Estimates, from a fitted model

Each compound, then its ML-estimated Debye temperature [kelvin]
trigonal CaMg$_{0.04}$Mn$_{1.96}$SbBi [P$\bar{3}$m1, no. 164] is 210
PtNi3N is 320
In$_{0.927}$Pt$_{0.05}$Te$_{0.95}$ is 170
Mo4Ga20.7S0.3 is 260
YGe$_2$Os$_2$ is 270
Tl$_{0.3}$Li$_{0.7}$Ni$_2$S$_2$ is 280
orthorhombic PdBa$_2$As$_2$ [Cmcm, no. 63] is 210
Ga$_{20}$Nb$_4$Te is 280
CaNi5P3 is 430
Nb$_{0.59}$Hf$_{0.41}$ is 180
IrNi$_3$Zn is 360
LaScSi is 310
Nb$_7$Ti$_4$Ge$_6$C$_6$ is 470
Fe0.63Rh1.37 is 420
Bi$_2$Hf is 190
Al$_4$Ba$_5$Ge$_5$ is 240
La0.44Dy0.56Al3 is 380
TlIrY is 200
In(GeCs)2 is 140
Fe$_{0.96}$Cr$_{0.04}$ is 470
Co$_2$BaSe$_2$O is 230
Ti$_2$AlC$_{0.2}$N$_{0.8}$ is 720
ScGePd$_2$ is 260
Pb$_2$Rh$_2$O$_7$ pyrochlore is 350